ML estimates for possibly hypothetical materials (not calculations).

- O-terminated diamond (110)/Y interface: ML-r²SCAN with HSE06 band edges (remark: this method failed a lab check) n-type SBH 3.7 eV
- CrO₂ [P4₂/mnm, tetragonal], (101) slab: ML-r2SCAN meta-GGA ΔE_H* (r2SCAN) -1.5 eV
- BaOHF [P6₃mc, hexagonal], (11-20) slab, from the bulk band edges: ML-HSE06 hybrid DFT ionization energy 6.2 eV
- Ru₃HfTiDy [P4mm, tetragonal]: ML-r2SCAN meta-GGA ρ(300 K) 6 μΩ cm
- AgMg(110) on TaN-ended Ta2N(−12−11) (ε-Fe2N structure): ML-r²SCAN+rVV10 (remark: this method failed a lab check) W_sep 2.5 J/m^2
- Sr₃N₂H₄ [R-3m, rhombohedral], temperature: 300: ML-r2SCAN meta-GGA direction-averaged phonon thermal conductivity of the isotopically pure crystal at room temperature from the Boltzmann transport equation with r2SCAN 3.1 W m-1 K-1
- MgSmPmSiO₆ [P2₁, monoclinic]: ML-HSE06 hybrid DFT static relative permittivity 18
- Ti15Sn4WO40 [P-1], (110) surface: ML-r2SCAN meta-GGA surface energy 1.0 J/m^2
- NiSi₂ (111)/1L-GeSe: ML-r²SCAN+rVV10 work of separation without relaxation 1.1 J/m^2
- Bi on amorphous ZrO2: ML-r2SCAN meta-GGA (remark: a learned potential made the glass; this method failed a lab check) EWF 4.4 eV
- I4/mmm TiAl₃ (001) on top of R-3m Bi (01-15): ML-r²SCAN+rVV10 (remark: this method failed a lab check) W_sep 1.6 J/m^2
- Si (111)/AuCu interface, with interfacial Ir: ML-r²SCAN with HSE06 band edges (remark: this method failed a lab check) n-type SBH 0.7 eV
- In₂BaPo₄ [P2₁/c, monoclinic], In-on-Ba antisite defect (InBa): ML-r²SCAN with HSE06 band edges (remark: further charges may be stable) (+/0) donor level above the valence band 0.4 eV
- Ti₂CCl₂/1L-WSSe (Se side down): ML-r²SCAN+rVV10 with HSE06 band edges (remark: this method failed a lab check) n-type SBH 1.5 eV
- amorphous Ga₂₉.₁Ta₆.₄Sc₄.₄O₄₈.₁N₁₂: ML-r2SCAN meta-GGA (remark: a learned potential made the glass) ΔEf -2.2 eV per atom
- AlZr₃Sc₂ [C2, monoclinic], (20-1) slab: ML-r2SCAN meta-GGA electron work function 3.6 eV